Estimates, from a fitted model

Columns: ML-estimated total thermal conductivity [W m⁻¹ K⁻¹]; ML-estimated enthalpy of formation [eV per atom]; ML-estimated Young's modulus [GPa]; ML-estimated volume per atom [Å³ per atom]
cobalt nickel oxide CoNiO3: 7.4 -1.20 200 9.21
HgSc3TeO8: 2.01 -2.66 170 12.08
thulium nickel arsenide TmNi2As2: 17.4 -0.81 140 15.42
potassium silver oxide KAg3O2: 1.02 -0.54 31 19.22
Al0.74Ga0.26N: 30.9 -1.41 310 10.69
SrAgS3B: 0.85 -1.07 51 20.6
cesium phosphide Cs3P7: 1.06 -0.52 15 33.6
titanium aluminum sulfide TiAl2S5: 1.73 -1.38 100 18.54
Ag2ZnGeSe4: 0.59 -0.39 47 24.4
BeSiP2 (#122): 61 -0.50 170 16.52
dysprosium holmium thallium sulfide DyHoTl2S4: 1.06 -1.65 68 25.6
chalcopyrite BeGeP2: 53 -0.36 160 17.39
lutetium beryllium sulfide Lu2BeS4: 2.97 -1.95 90 21.2
NaLaGe2O6: 2.24 -2.53 110 13.69
Ga6H5Se4F: 1.90 -0.52 35 18.65
sodium gadolinium silver bromide Na3GdAgBr7: 0.461 -1.70 21 29.3